Properties predicted by machine learning for possibly hypothetical materials:

When amorphous Nb₂O₅-Al₂O₃-SiO₂ (35.8 mol% Al₂O₃ and 16.5 mol% SiO₂, balance Nb₂O₅) is calculated with ML-r2SCAN+rVV10 (remark: a learned potential made the glass), the Young's modulus is 88 GPa.

We ran ML-r2SCAN+rVV10 on amorphous Zr₀.₃₇La₀.₂₅Si₀.₂₂Ti₀.₁₆OxNy (N/(N+O) = 0.5) (remark: a learned potential made the glass) and found that its Young's modulus is 121 GPa.

We ran ML-r2SCAN+rVV10 on amorphous In49Sr36Ga8Mg7 oxide (remark: a learned potential made the glass) and found that its Young's modulus is 78 GPa.

When amorphous Ta₀.₇₇Hf₀.₁₆Ge₀.₀₇O₂.₃₈₅ is calculated with ML-r2SCAN+rVV10 (remark: a learned potential made the glass), the Young's modulus is 96 GPa.

We ran ML-r2SCAN on amorphous Ir₀.₈Ni₀.₂ (remark: a learned potential made the glass; the modulus is about 15% above a fully relaxed glass's) and found that its Young's modulus is 174 GPa.

When amorphous Ta92La8 oxide is calculated with ML-r2SCAN+rVV10 (remark: a learned potential made the glass), the Young's modulus is 89 GPa.

We ran ML-r2SCAN on amorphous B₃₄Fe₄₀Nb₁₀Ta₁₆ (remark: a learned potential made the glass; the modulus is about 15% above a fully relaxed glass's) and found that its Young's modulus is 210 GPa.

When amorphous Ge₆Se₅₄Te₄₀ is calculated with ML-r2SCAN+rVV10 (remark: a learned potential made the glass), the Young's modulus is 16 GPa.

When amorphous C₀.₄₄Si₀.₂₉H₀.₁₆N₀.₁₁ (density 2.179 g/cm³) is calculated with ML-r2SCAN+rVV10 (remark: a learned potential made the glass), the Young's modulus is 149 GPa.

We ran ML-r2SCAN+rVV10 on amorphous Ta₂O₅-Al₂O₃ (40 mol% Al₂O₃, balance Ta₂O₅) (remark: a learned potential made the glass) and found that its Young's modulus is 102 GPa.

We ran ML-r2SCAN+rVV10 on amorphous Hf78Al18Zr4 oxide (remark: a learned potential made the glass) and found that its Young's modulus is 153 GPa.

We ran ML-r2SCAN+rVV10 on amorphous Ta₂O₅-BaO-TiO₂ (34.6 mol% BaO and 7.9 mol% TiO₂, balance Ta₂O₅) (remark: a learned potential made the glass) and found that its Young's modulus is 74 GPa.

We ran ML-r2SCAN+rVV10 on amorphous TiO₂-Al₂O₃-GeO₂ (17 mol% GeO₂ and 13.6 mol% Al₂O₃, balance TiO₂) (remark: a learned potential made the glass) and found that its Young's modulus is 120 GPa.

When amorphous Sb80Zr10Mg10 oxynitride with 59% N is calculated with ML-r2SCAN+rVV10 (remark: a learned potential made the glass), the Young's modulus is 69 GPa.

We ran ML-r2SCAN+rVV10 on amorphous ZnO-Ga₂O₃-SiO₂-SnO₂ (23.6 mol% SiO₂, 18 mol% SnO₂ and 12.4 mol% Ga₂O₃, balance ZnO) (remark: a learned potential made the glass) and found that its Young's modulus is 96 GPa.

We ran ML-r2SCAN+rVV10 on amorphous HfO₂-SrO-TiO₂ (28 mol% SrO and 8 mol% TiO₂, balance HfO₂) (remark: a learned potential made the glass) and found that its Young's modulus is 106 GPa.

When amorphous C₆₁H₇N₆P₂₆ (density 2.328 g/cm³) is calculated with ML-r2SCAN+rVV10 (remark: a learned potential made the glass), the Young's modulus is 189 GPa.

We ran ML-r2SCAN+rVV10 on amorphous In₀.₈Sn₀.₁Mg₀.₁O₁.₅ (remark: a learned potential made the glass) and found that its Young's modulus is 113 GPa.

When amorphous As₈Ge₄₄S₂₇Sn₂₁ is calculated with ML-r2SCAN+rVV10 (remark: a learned potential made the glass), the Young's modulus is 47 GPa.

We ran ML-r2SCAN+rVV10 on amorphous In₀.₈P₀.₂O₁.₇ (remark: a learned potential made the glass) and found that its Young's modulus is 92 GPa.

We ran ML-r2SCAN on amorphous B₇P₈Si₄₅Zr₄₀ (remark: a learned potential made the glass; the modulus is about 15% above a fully relaxed glass's) and found that its Young's modulus is 138 GPa.

We ran ML-r2SCAN+rVV10 on amorphous Nb₀.₅₄Hf₀.₃₃Si₀.₁₃OxNy (N/(N+O) = 0.33) (remark: a learned potential made the glass) and found that its Young's modulus is 130 GPa.

We ran ML-r2SCAN+rVV10 on amorphous As37Se37S26 (remark: a learned potential made the glass) and found that its Young's modulus is 14 GPa.

When amorphous SnO₂-WO₃-GeO₂ (16 mol% WO₃ and 16 mol% GeO₂, balance SnO₂) is calculated with ML-r2SCAN+rVV10 (remark: a learned potential made the glass), the Young's modulus is 97 GPa.

When amorphous Ag₂₀Fe₆₆N₁₄ is calculated with ML-r2SCAN (remark: a learned potential made the glass; the modulus is about 15% above a fully relaxed glass's), the Young's modulus is 105 GPa.

We ran ML-r2SCAN+rVV10 on amorphous La₀.₄₉Hf₀.₃₂Zr₀.₁₉OxNy (N/(N+O) = 0.5) (remark: a learned potential made the glass) and found that its Young's modulus is 99 GPa.

We ran ML-r2SCAN+rVV10 on amorphous Ge11As17Se26Te46 (remark: a learned potential made the glass) and found that its Young's modulus is 17 GPa.

We ran ML-r2SCAN+rVV10 on amorphous B₃₂C₅₂Mo₁₆ (density 3.048 g/cm³) (remark: a learned potential made the glass) and found that its Young's modulus is 519 GPa.

When amorphous Y₂O₃-Nb₂O₅ (34 mol% Nb₂O₅, balance Y₂O₃) is calculated with ML-r2SCAN+rVV10 (remark: a learned potential made the glass), the Young's modulus is 107 GPa.

We ran ML-r2SCAN+rVV10 on amorphous Hf81Ti19 oxide (remark: a learned potential made the glass) and found that its Young's modulus is 147 GPa.

When amorphous ZrO₂-Al₂O₃-La₂O₃ (21.6 mol% Al₂O₃ and 9.2 mol% La₂O₃, balance ZrO₂) is calculated with ML-r2SCAN+rVV10 (remark: a learned potential made the glass), the Young's modulus is 129 GPa.

We ran ML-r2SCAN+rVV10 on amorphous Ni49Hf44Sr7 oxide (remark: a learned potential made the glass) and found that its Young's modulus is 120 GPa.